Estimated by a model fitted to DFT

With ML-r2SCAN+rVV10, we obtain for Fm-3m Rh(111) on P213 CoSi(111) an ideal work of separation (W_sep) of 4.4 J/m².
Calculations on IrGe(001)/NbRh3(100) with ML-r2SCAN+rVV10 yield an ideal work of separation (W_sep) of 4 J/m².
With ML-r2SCAN+rVV10, we obtain for NaYS2(0001)/Bi2O2S(021) an ideal work of separation (W_sep) of 0.8 J/m².
Calculations on TbZn(111)/ScAl3(111) with ML-r2SCAN+rVV10 yield an ideal work of separation (W_sep) of 2.3 J/m².
With ML-r2SCAN+rVV10, we obtain for Pnma LaScO3(100) on P-4m2 AlGaAs2(112) [zincblende (110)] an ideal work of separation (W_sep) of 1.6 J/m².
With ML-r2SCAN+rVV10, we obtain for PdCu3(110)/NiGe(001) an ideal work of separation (W_sep) of 3.2 J/m².
Calculations on Ti(0001) on ZnWO4(010) (wolframite structure) with ML-r2SCAN+rVV10 (remark: this method failed a lab check: a work of adhesion's change between two substrates) yield a separation work of 3.6 J/m².
Calculations on P6/mmm SrPd5(10-10) on Fm-3m HgPo(100) with ML-r2SCAN+rVV10 yield an ideal work of separation (W_sep) of 2.4 J/m².
Calculations on MgB2(0001)/monoclinic MoTe2(001) with ML-r2SCAN+rVV10 yield an ideal work of separation (W_sep) of 0.8 J/m².
Calculations on P-3m1 AgScSe2(10-10) on F-43m ZnS(111)A with ML-r2SCAN+rVV10 yield an ideal work of separation (W_sep) of 1.1 J/m².
With ML-r2SCAN+rVV10, we obtain for V3Si(100)/CuAu3(100) an ideal work of separation (W_sep) of 3.7 J/m².
Calculations on Ti3AlC(111)/TbTe(100) with ML-r2SCAN+rVV10 yield an ideal work of separation (W_sep) of 1.9 J/m².
With ML-r2SCAN+rVV10, we obtain for Fm-3m Cu(110) on I-42d CuAlS2(110) (remark: this method failed a lab check: work of separation) an ideal work of separation (W_sep) of 1.6 J/m².
With ML-r2SCAN+rVV10, we obtain for Nb2Se9(010)/monoclinic Ga2O3(100) an ideal work of separation (W_sep) of 0.3 J/m².
Calculations on Ti3Al(20-21)/CuRhO2(11-20) with ML-r2SCAN+rVV10 (remark: this method failed a lab check: work of separation) yield an ideal work of separation (W_sep) of 5.7 J/m².
Calculations on LaScO3(100)/HgF2(110) with ML-r2SCAN+rVV10 yield an ideal work of separation (W_sep) of 2.3 J/m².